At the ML-r2SCAN+rVV10 with HSE06 band edges level, AlAs(110) covered by AlO₂H(100) shows a valence band offset Ev(AlO₂H) − Ev(AlAs) of -3.4 eV.